Surrogate-model predictions for real and hypothetical materials

ML-r2SCAN run on AuZn4 (#125) finished: cohesive energy = 1.91 eV atom⁻¹
ML-r2SCAN+U run on MnIn(PO4)2 (Pmn21) finished: spin-wave bandwidth = 4.5 meV